Machine-learning estimates.

[ML-HSE06] RbLa12Sn2VO24 (R3): predicted SOC-corrected band gap = 2.71 eV
[ML-r2SCAN] BaSr6Mg2 (C2/m, #12): maximum plasma frequency = 2.59 eV
[ML-r2SCAN] Zn3Cu5 (P4/mmm, #123): bulk resistivity times mean free path along the axis where the product is largest = 7.9 ×10⁻¹⁶ Ω m²
[ML-r2SCAN] EuRh2P2 (I4/mmm): spin polarization P of the electric current = -10 %
[ML-r2SCAN] Zr8CuB7 (Immm): C44 = 112.2 GPa
[ML-r2SCAN] Sc5CoGa2 (Pbam): crystallographic density Dx = 4.45 g/cm3
[ML-r2SCAN+U] SrCaGe2W2O10 (P1, #1): vibrational contribution to the free energy at 600 K = -53 meV atom⁻¹
[ML-r2SCAN and PBEsol+U] AgGdS2 (R3m, #160): maximum thickness-shear-mode (TSM) coupling coefficient k² = 6.0 %